These calculated values have been blurred a little, so none is exact.

Note that the approximate r2SCAN upper bound for the barrier height of long-range 3-D migration for B migration by the interstitial mechanism in HfO2 (Pca21, polar orthorhombic, charge +3) is about 3.12 eV.
The entry for the nitrogen–silicon complex (N_O–Si_Hf) in ordered Hf0.5Zr0.5O2 (Pc, #7, atomically ordered alloy) (remark: N_O–Si_Hf(+7) may not be converged; N_O–Si_Hf(+5) has rearranged away from the named sites; N_O–Si_Hf(+5) may not be converged) records the approximate PBE0 (7+/5+) level relative to the valence band maximum as about 1.50 eV.
The entry for Au_i migration in rutile stannic oxide (1+ charge state) records the approximate r2SCAN ΔE_m ([0 0 1] direction) as about 0.39 eV.
Next is Ta on Zr's site next to Y on Zr's site in monoclinic ZrO2 (P21/c), where approximate HSE06 puts the E_b (isolated defects minus complex) for neutral pair from neutral constituents at about 4.58 eV.
At the approximate r2SCAN level, the ideal work of separation with unrelaxed surfaces for IrMn on amorphous SiO2 (remark: a learned potential made the glass) is about 1.1 J/m^2.
For the segregation energy E_seg from the bulk for S substituting for Ge in plane 1 at the interface of amorphous Ti0.33(Si,Ge)0.67 on Si0.5Ge0.5 (site 4, with 2 Ti, 2 Ge and 1 Si neighbors, sample 2), the approximate r2SCAN (VASP, relaxed) value is about -1.6 eV.
The approximate HSE06 number for the E_b (isolated defects minus complex) for neutral pair from neutral constituents of the fluorine–nitrogen complex (F_O–N_O) in ordered Hf0.5Zr0.5O2 (Pc, #7, atomically ordered alloy) is 3.70 eV.
Property: interfacial segregation energy relative to bulk In0.5Al0.5As; system: substitutional Fe on the Al, Ga or In site at the In0.5Al0.5As/In0.5Ga0.5As(001) heterointerface (1.44×10¹⁴ cm⁻²); approximate HSE06 value: -0.06 eV.
The energy of partitioning from InP into In0.5Al0.5As obtained with approximate HSE06 for the Fe-for-Al or Fe-for-In substitution at the heterointerface of In0.5Al0.5As on (001)-oriented InP (1.43×10¹⁴ cm⁻²) is 0.16 eV.
The short answer is that the approximate HSE06 (4+/3+) level relative to the valence band maximum for the fluorine–tungsten complex (F_O–W_In) in indium gallium zinc oxide (P2/m, #10, atomically ordered alloy) (remark: F_O–W_In(+4) may not be converged) is about 1.6 eV.
For a system consisting of Sn in a void of the film (site 1, with 2 Ti and 6 Si as neighbours) at a contact of amorphous Ti0.50Si0.50 on Si, sample 8, the approximate r2SCAN (VASP, relaxed, spin orbit: False) electron barrier height shift is 0.0 eV.
Going by approximate r2SCAN (VASP, on a learned potential's structure, coarse mesh), the energy of segregation per defect for a (31-40) GB in Ru with O inserted in interstice 1 should be -1.80 eV.
This section concerns hexagonal BaAgP (10-10) contacted by rhombohedral Ni3Se2 (01-12) (remark: this method failed a lab check: a barrier's change between two metals on one substrate), whose Schottky barrier to the conduction band in approximate r2SCAN+rVV10 with HSE06 band edges is about 0.54 eV.
The predicted (2+/+) level's depth below the conduction band minimum for the vacancy–vacancy complex (V_Hf–V_O) in polar orthorhombic hafnium dioxide (Pca21, #29) (remark: the host may rearrange around v_Hf–v_O(+2); a lower state of v_Hf–v_O(+2) may be missing; the host may rearrange around v_Hf–v_O(+1)), using approximate HSE06, is about 4.74 eV.
The (+/2−) level relative to the valence band maximum that approximate HSE06 assigns to a vacancy of O next to a vacancy of Ti in tetragonal SrTiO3 (I4/mcm) (remark: sensitive to the host's soft mode; the perfect host can distort, which the reference lacks; the host may rearrange around v_O–v_Ti(+1)) is about 2.23 eV.
Density functional theory with approximate r2SCAN puts the upper bound for the barrier height of long-range 3-D migration for In_i migration in rutile stannic oxide (3+ charge state) at 1.17 eV.
Applied to Be solute in Au at 800 K, approximate r2SCAN gives the E_seg,min as about -0.8 eV.
The energy of the substitutional solute deep inside the Si region, relative to the primary interface site obtained with approximate r2SCAN for the Ge/Si(111) heterostructure with an interfacial Ge or Si atom replaced by Tl (1.95×10¹⁴ cm⁻²) is 0.31 eV.
